Surrogate-model predictions

Task: estimate the ML-HSE06 result for a nearest-neighbor pair of a V_Si vacancy and platinum on the silicon site in 4H-SiC (P63mc).
Answer: association energy for Pt_Si(-1) + v_Si(-2) → Pt_Si–v_Si(-3) 0.19 eV

Q: What does surrogate HSE06 give for the Be_Al-Y_Al pair in corundum (Al2O3)?
A: The binding energy when E_F lies at the conduction band's bottom is 0.27 eV.

Q: What does ML-predicted HSE06 give for an I atom occupying an O site next to an extra, interstitial Li atom in monoclinic HfO2 (remark: shallow levels aren't counted)?
A: The location of ε(+6/+4) above the valence band edge is 0.25 eV.

Q: What does ML-predicted HSE06 give for the B_Ga-Mo_Ga pair in hexagonal GaN?
A: The reaction energy gain for B_Ga(0) + Mo_Ga(+3) → B_Ga–Mo_Ga(+3) is 0.25 eV.

Q: What does estimated HSE06 give for a nearest-neighbor pair of a Cl_N substitution and arsenic replacing an aluminum atom in w-AlN?
A: The binding energy of the complex formed via As_Al(-2) + Cl_N(0) → As_Al–Cl_N(-2) is 2.75 eV.

Q: What does surrogate HSE06 give for a Cr_i interstitial beside substitutional As on the Ga sublattice in InGaZnO4 (P2/m) (an ordered alloy) (remark: shallow levels aren't counted)?
A: The +2/+1 thermodynamic level (from VBM) is 2.4 eV.

Q: What does surrogate HSE06 give for a complex of an interstitial Cl atom and one Mg atom in place of a host Si atom at nearest-neighbour separation in Si-I?
A: The binding energy (positive if they attract) (Mg_Si(-1) + Cl_i(+1) → Mg_Si–Cl_i(0)) is 1.58 eV.

Q: What does estimated HSE06 give for a nearest-neighbor pair of a Mg_Cd substitution and a F atom occupying a Te site in sphalerite-type CdTe (remark: shallow levels aren't counted)?
A: The transition level above valence band (+1/-1) is 1.45 eV.

Task: estimate the ML-HSE06 result for K at a Zn site next to Si replacing an O atom in wurtzite ZnO.
Answer: binding energy of the 0 complex 1.35 eV

Task: estimate the ML-predicted HSE06 result for the complex formed by vanadium at an interstitial site and a Re atom occupying a La lattice site in rhombohedral LaAlO₃ (No. 167) (remark: shallow levels aren't counted).
Answer: charge-state transition level (3+/4+) referenced to the VBM 2.05 eV

Q: What does surrogate HSE06 give for In on Zr's site next to interstitial F in monoclinic ZrO2?
A: The binding energy of the complex formed via In_Zr(0) + F_i(0) → In_Zr–F_i(0) is 1.46 eV.

Task: estimate the estimated HSE06 result for the Fe_Si-K_i pair in α-quartz SiO2 (remark: shallow levels aren't counted).
Answer: +1/0 level relative to the VBM 1.32 eV

Task: estimate the surrogate HSE06 result for the nearest-neighbour pair of a single N interstitial and the Se-on-C substitution in diamond.
Answer: binding energy (positive if they attract) (Se_C(0) + N_i(-1) → Se_C–N_i(-1)) 1.44 eV

Task: estimate the estimated HSE06 result for Re on the Ga sublattice next to one La atom in place of a host Ga atom in zinc-blende GaAs.
Answer: energy gain upon La_Ga(0) + Re_Ga(+1) → La_Ga–Re_Ga(+1) 0.18 eV

Task: estimate the estimated HSE06 result for Sb on Si's site next to Zr on Si's site in β-Si3N4 (remark: shallow levels aren't counted).
Answer: transition level below conduction band (-2/-3) 0.54 eV

Q: What does estimated HSE06 give for a nearest-neighbor pair of substitutional W on the Hf sublattice and an In_Zr substitution in Hf0.5Zr0.5O2 in hafnia's polar orthorhombic form, with Hf and Zr in alternate (001) planes?
A: The neutral complex dissociation energy is 3.07 eV.